Values estimated by a neural network for real and hypothetical materials (not simulated directly)

K<sub>2</sub>Sb<sub>3</sub>Te<sub>6</sub> in C2/m / ML-r2SCAN+rVV10, from the Fermi surface / directionally averaged Drude plasma energy 2.0 eV